Machine-learning estimates, not calculations

Compound; Method; Remark; Work of separation [J m⁻²]
RbDyS2(10-14) [R-3m]/ZnSnSb2(110) [I-42d]; ML-r²SCAN+rVV10; -; 0.58
Os(0001) on ZnGa2O4(001) (spinel structure); ML-r²SCAN+rVV10; this method failed a lab check: a work of adhesion's change between two substrates; 1.39
Al(111) coating on LaGaO3(120); ML-r²SCAN+rVV10; this method failed a lab check: a work of adhesion's change between two substrates; 1.24
RuAl(110) coating on Y-ended YB2(0001); ML-r²SCAN+rVV10; this method has passed no lab check, and failed one on pairs that react; 3.43
Ni(110) [Fm-3m]/BeTe(110) [F-43m]; ML-r²SCAN+rVV10; this method failed a lab check: work of separation; 1.87
RuSe2(100) [Pa-3]/Cu2CdSiTe4(001) [I-42m]; ML-r²SCAN+rVV10; -; 1.02
Fm-3m Al(111) on I4/mmm Ca4As2O(001); ML-r²SCAN+rVV10; this method failed a lab check: work of separation; 0.96
Fm-3m Au(100) on Cmcm SnSe(010); ML-r²SCAN+rVV10; this method failed a lab check: work of separation; 1.23
Pr2O2S(0001) [P-3m1]/TlInTe2(110) [I4/mcm]; ML-r²SCAN+rVV10; -; 0.5
Al(100) [Fm-3m]/Ir(110) [Fm-3m]; ML-r²SCAN+rVV10; -; 5.48
ZnIn2Te4(100) [I-4]/InGaAs2(100) [P-4m2] [zincblende (110)]; ML-r²SCAN+rVV10; -; 0.53
BaMoO3(100) [Pm-3m]/LaGa2(10-12) [P6/mmm]; ML-r²SCAN+rVV10; -; 2.2
Rh(111) [Fm-3m]/GaN(110) [F-43m]; ML-r²SCAN+rVV10; this method failed a lab check: work of separation; 2.5
HgIn(01-12) [R-3m]/SrCu2O2(100) [I41/amd]; ML-r²SCAN+rVV10; this method failed a lab check: work of separation; 1.03
SrGa4(112) [I4/mmm]/Li3TaO4(001) [C2/c]; ML-r²SCAN+rVV10; this method failed a lab check: work of separation; 0.81
Hf(10-10) [P63/mmc]/Nb2B3(010) [Cmcm]; ML-r²SCAN+rVV10; -; 4.4
C2/c Pd5B2(100) on Pm-3m TbMg(110); ML-r²SCAN+rVV10; -; 3.27
GaN(10-10) [P63mc]/6H SiC(0001)A; ML-r²SCAN+rVV10; -; 3.88
BaS3(001) [P-421m]/Ag2O(110) [Pn-3m]; ML-r²SCAN+rVV10; -; 0.78
Im-3m Ta(111) on Fm-3m CsF(100); ML-r²SCAN+rVV10; this method failed a lab check: work of separation; 1.03
P63/mcm Zr5Si3(10-10) on Pbca PdSe2(001); ML-r²SCAN+rVV10; this method failed a lab check: work of separation; 2.71
CdS(111)A [F-43m]/InP(111)B [F-43m]; ML-r²SCAN+rVV10; -; 1.71
Ir(001) coating on Ta2B(101); ML-r²SCAN+rVV10; this method has passed no lab check, and failed one on pairs that react; 6.16
TmIn3(110) [Pm-3m]/GdScO3(100) [Pnma]; ML-r²SCAN+rVV10; this method failed a lab check: work of separation; 1.48